Estimates, from a fitted model

# ML-estimated shear modulus [GPa]; ML-estimated melting point [kelvin]; ML-estimated Debye temperature [K]
ZnVPd2Sb2 | 34.3, 1141, 240
Ba0.92Ni4Sb5.83Sn6.17 (space group Im-3) | 44.5, 1069, 270
Au0.95Os0.05 | 29.9, 1242, 160
Co0.3Rh0.7 | 120, 1776, 450
Mo2O | 85, 1889, 400
NbV2 | 40.4, 2087, 320
SrH4CrO6 | 16.3, 754, 330
Zr2Fe2S7 | 26.4, 1475, 290
Sr0.92Si6.67Ni4Sb5.33 | 53, 1202, 360
LiNbSi | 72, 1789, 470
Rb7Mn2I3Cl12 | 7.0, 725, 150
Ni2AlC (space group P63/mmc) | 75, 1516, 460
Ta0.52Nb0.48C0.994 | 210, 3809, 660
Ba2Li | 5.5, 749, 130
Bi0.64Sb0.36 (space group R-3m) | 15.6, 655, 140
FeHfCu2 | 63, 1429, 330
Ru0.6Ta0.4 | 90, 2278, 330
LuRh5 | 89, 2072, 340
MnSi2 | 119, 1498, 730
Dy0.03Cr0.97 | 104, 1991, 560
Co3Se4O10F2 | 28.4, 928, 330
Mn2.43Fe0.47Ca0.036Pd0.084Al1.98Si3O12 | 95, 1680, 710
Zn3Si | 33.7, 678, 310
Ce11Ge9Cu4 | 36.6, 1542, 260